crystal, space group, theory, estimated bandgap energy [eV]
Ni12 Sb7 Y3 Zr5, P42/mnm, ML-r²SCAN, 0.00